Values estimated by a neural network (not first-principles results)

crystal, space group, system, theory, remark, result
LiCuF4, Pbca, -, ML-r²SCAN, -, cohesive energy (E_coh) 3.6 eV atom⁻¹
K2ZrCl2F4, C2/m, -, ML-HSE, -, estimated Eg^dir 6.7 eV
NiCu2Ti3(PO4)6, R3, -, ML-r²SCAN+U, -, vibrational free energy F_vib at T = 1000 K -160 meV/atom
C16H2Br2F10B4, P-1, -, ML-r²SCAN+rVV10 shifted to the HSE06 gap, -, direct absorption edge (α = 1 μm⁻¹) 3.1 eV
Fr3Ni2F7, Cmmm, -, ML-r²SCAN+U+rVV10 shifted to the HSE06 gap, -, Vd 66
Y3InTe6, Cmc21, -, ML-r²SCAN, -, magnetic moment per atom 0.00 μ_B/atom
AgGeSiP3, Cm, "C on P's site, in the growth that favours it most", ML-r²SCAN with HSE06 band edges, further charges may be stable, defect formation energy of the -1 charge state for EF at the valence band edge 1.7 eV
Ca2ZnS3, Cmc21, -, ML-r²SCAN, -, max. longitudinal piezo voltage constant g 163 mV m/N
Ca2AlIr4P3, P-4m2, -, ML-r²SCAN, -, bulk modulus under hydrostatic loading 172 GPa
Ca3Rh2In4, C2/m, -, ML-r²SCAN, -, θD 224 K
YTi2Al10, Cmcm, -, ML-r²SCAN, -, longitudinal speed of sound 7.5 km/s
La3ZnGa2, P4/mmm, -, ML-r²SCAN, -, worst-axis ρ0λ 23 ×10⁻¹⁶ Ω m²
Ta2ON2, Pn-3, -, ML-r²SCAN+U, -, vm 3.8 km/s
As2Mo3O12, P21/c, 300 K, ML-r²SCAN, -, median speed of heat-carrying phonons 2.1 km/s
NiCuZnGe, P4mm, -, ML-r²SCAN, -, "ε″ (interband, 2 eV) 17"
C2H8Br2MnN4O2, Iba2, -, ML-r²SCAN+rVV10 shifted to the HSE06 gap, -, theoretical maximum power conversion efficiency of a 0.5 μm thick solar cell from direct absorption 0 %
PrNa, Pm-3m, -, ML-r²SCAN, -, CIE L* 83
TeO2, P41212, "oxygen-site yttrium (YO), in the growth environment that most promotes this defect", ML-r²SCAN with HSE06 band edges, further charges may be stable, defect formation energy of the +2 charge state for EF at the valence band edge 0.2 eV
La4O4S3, Amm2, -, ML-r²SCAN shifted to the HSE06 gap, -, direct absorption edge (α = 10 μm⁻¹) 4.0 eV
Cd8Fe3SnCl24, P3, -, ML-r²SCAN+U+rVV10 shifted to the HSE06 gap, -, Δn(589 nm) 0.024
NiSrGaZn, F-43m, -, ML-r²SCAN, -, opaque-surface solar absorptance α_sol 38 %
Ca3Al18SiPd3, Pmmm, -, ML-r²SCAN, -, elastic modulus c11 147 GPa
SrAg2SiTeS3, P1, -, ML-r²SCAN + spin-orbit coupling, -, spin-splitting coefficient α for conduction electrons 0.095 eV Å
Mg3In11, Immm, -, ML-r²SCAN, -, "ε″ (interband, 1 eV) 76"